ML-r²SCAN predicts that Ca2Al5Ga5Ni4 [I4/mmm, tetragonal] has a plasma frequency of 4.53 eV.

ML-r²SCAN gives ordered YTe0.2S0.8 [C2/m, monoclinic] a plasma frequency of 4.12 eV.

ML-r2SCAN+rVV10 gives YPtCu [P2_1, monoclinic] a plasma frequency of 3.27 eV.

ML-r²SCAN predicts that Sr2Ag5AsPd4 [Cmcm] has a plasma frequency of 3.41 eV.

ML-r²SCAN predicts that ZrV2Ni4As4 [Pm, monoclinic] has a plasma frequency of 1.11 eV.

ML-r²SCAN predicts that Sr2Ag3CuAl4 [P-4m2, tetragonal] has a plasma frequency of 5.29 eV.

ML-r²SCAN gives Ti5Cr5Se16 [P4/nmm, tetragonal] a plasma energy in r2SCAN of 1.31 eV.

ML-r²SCAN predicts that BiZr3Te2 [P-62m] has a plasma frequency of 2.43 eV.

ML-r²SCAN predicts that Y4Sc8VSe6 [P-3m1, trigonal] has a plasma frequency of 1.73 eV.

ML-r²SCAN predicts that SrPd4P2 [P4_2/mnm, tetragonal] has a plasma frequency of 3.68 eV.

ML-r²SCAN gives NbRu2P12 [C2/c] a plasma frequency of 1.54 eV.

ML-r2SCAN, from the Fermi surface predicts that Eu5FeSiGe4 [R-3m, rhombohedral] has a mean plasma frequency of 1.34 eV.

ML-r²SCAN gives Pd2Cu5B2 [P-1, triclinic] a plasma frequency of 4.59 eV.

ML-r2SCAN+rVV10 gives Eu2Cd2As3 [C2/m] a plasma frequency of 0.73 eV.

ML-r²SCAN predicts that WTa14Zn [P4/mmm, tetragonal] has a plasma frequency of 5.66 eV.

ML-r2SCAN+rVV10 predicts that NaGaSn7 [R3m] has a plasma frequency of 2.47 eV.

ML-r²SCAN predicts that ordered Ag2Te0.5S0.5 [Pmmn, orthorhombic] has a plasma frequency of 0.73 eV.

ML-r2SCAN, from the Fermi surface predicts that CsIr4Ge3 [P4/mmm, tetragonal] has a mean plasma frequency of 3.77 eV.

ML-r²SCAN predicts that Cu24Rh4Au3O [C2] has a plasma frequency of 3.81 eV.

ML-r²SCAN predicts that La6IrIn2 [P-62m, hexagonal] has a plasma frequency of 2.13 eV.

ML-r²SCAN gives Ba3Ga4Al2 [C2/m, monoclinic] a plasma frequency of 2.55 eV.

ML-r²SCAN predicts that La3Pd4Co7 [C2/m, monoclinic] has a plasma frequency of 2.38 eV.

ML-r²SCAN gives La2Co12Sb7 [P-6, hexagonal] a plasma frequency of 1.60 eV.

ML-r²SCAN gives RbIn7 [R-3m, rhombohedral] a plasma frequency of 3.72 eV.

ML-r²SCAN gives Ca47FeSn16O16 [Cm] a plasma frequency of 0.61 eV.

ML-r²SCAN predicts that Ga13N2 [R-3m, rhombohedral] has a plasma frequency of 4.64 eV.

ML-r²SCAN gives Ca2Ta10In2CuGe3 [R-3m, rhombohedral] a plasma frequency of 2.74 eV.

ML-r²SCAN gives DySbPt5Au5 [Pmmm, orthorhombic] a plasma frequency of 4.16 eV.

ML-r²SCAN predicts that Zn4ORh [I422, tetragonal] has a plasma frequency of 4.28 eV.

ML-r²SCAN predicts that RbLu6In2Pd6 [P4/nmm, tetragonal] has a plasma frequency of 3.34 eV.

ML-r²SCAN predicts that Fe2PtAl3 [P4/mmm, tetragonal] has a plasma frequency of 3.45 eV.

ML-r²SCAN gives Zr12Ti2Mn3V2Pt3 [I422, tetragonal] a plasma frequency of 1.70 eV.